# Output of a DFT surrogate for materials that may not exist

Formula, Symmetry, Theory, Separation of the two highest valence bands in the VBM spin channel [eV]
Ba2MnPuO6, Ima2, ML-r²SCAN+U, 0.161
La2CrSbO7, Imma, ML-r²SCAN+U, 0.223
Sm7VO4Se8, Pbam, ML-r2SCAN, 0.005
Na3LiNp2Se6, C2/m, ML-r²SCAN+rVV10, 0.009
Cr5(PO4)4, P-1, ML-r²SCAN+U, 0.074
As2CrSe4Br, C2/m, ML-r²SCAN+rVV10, 0.110
FrVMo2O8, P-3m1, ML-r²SCAN+U, 0.045
Na3Y3US8, P-1, ML-r2SCAN, 0.077
Mg31CuO32, Pm-3m, ML-r²SCAN+U, 0.861
KLiMnCl4, P2_1/m, ML-r²SCAN+U+rVV10, 0.022
Rb2Li2IrO4, P2_1/c, ML-r2SCAN, 0.004
Ti8Fe3S3O26, P1, ML-r²SCAN+U, 0.345
NdEuCu2Se2F2, P4mm, ML-r2SCAN, 0.000
Ba5V3O13, P6_3/m, ML-r²SCAN+U, 0.000
Mn2ZrF8, I-4, ML-r²SCAN+U, 0.018
BaCu2O3, Pm, ML-r²SCAN+rVV10, 0.082